## stack with a mixed oxide of strontium (75%) and boron (25%) between amorphous SiO₂ and amorphous HfO₂
ML-r2SCAN results
remark: a learned potential made the glass; this method failed a lab check; the HfO2 is largely crystalline
ΔVth: -0.99 V

## stack with a mixed oxide of gallium (75%) and indium (25%) between amorphous SiO₂ and amorphous HfO₂
ML-r2SCAN results
remark: a learned potential made the glass; this method failed a lab check; the HfO2 is largely crystalline
ΔVth: 0.05 V

## stack with a mixed oxide of barium (50%) and cesium (50%) between amorphous SiO₂ and amorphous HfO₂
ML-r2SCAN results
remark: a learned potential made the glass; this method failed a lab check; the HfO2 is largely crystalline
ΔVth: -1.84 V

## a-SiO₂/a-HfO₂ interface with RaO_x interlayer
ML-r2SCAN results
remark: a learned potential made the glass; this method failed a lab check; the HfO2 is largely crystalline
ΔVth: -1.12 V

## stack with a mixed oxide of holmium (50%) and calcium (50%) between amorphous SiO₂ and amorphous HfO₂
ML-r2SCAN results
remark: a learned potential made the glass; this method failed a lab check; the HfO2 is largely crystalline
ΔVth: -0.64 V

## stack with a mixed oxide of praseodymium (75%) and thallium (25%) between amorphous SiO₂ and amorphous HfO₂
ML-r2SCAN results
remark: a learned potential made the glass; this method failed a lab check; the HfO2 is largely crystalline
ΔVth: -0.76 V

## stack with a mixed oxide of zirconium (75%) and vanadium (25%) between amorphous SiO₂ and amorphous HfO₂
ML-r2SCAN results
remark: a learned potential made the glass; this method failed a lab check; the HfO2 is largely crystalline
ΔVth: -0.14 V

## stack with a mixed oxide of strontium (75%) and lanthanum (25%) between amorphous SiO₂ and amorphous HfO₂
ML-r2SCAN results
remark: a learned potential made the glass; this method failed a lab check; the HfO2 is largely crystalline
ΔVth: -1.06 V

## stack with a mixed oxide of actinium (75%) and lithium (25%) between amorphous SiO₂ and amorphous HfO₂
ML-r2SCAN results
remark: a learned potential made the glass; this method failed a lab check; the HfO2 is largely crystalline
ΔVth: -0.70 V

## amorphous SiO2/HfO2 with an oxide layer of Te, at 3.6×10¹⁴ cations/cm²
ML-r2SCAN results
remark: a learned potential made the glass; this method failed a lab check; the HfO2 is largely crystalline
ΔVth: -0.91 V

## stack with a mixed oxide of calcium (50%) and vanadium (50%) between amorphous SiO₂ and amorphous HfO₂
ML-r2SCAN results
remark: a learned potential made the glass; this method failed a lab check; the HfO2 is largely crystalline
ΔVth: -0.46 V

## stack with a mixed oxide of holmium (75%) and calcium (25%) between amorphous SiO₂ and amorphous HfO₂
ML-r2SCAN results
remark: a learned potential made the glass; this method failed a lab check; the HfO2 is largely crystalline
ΔVth: -0.50 V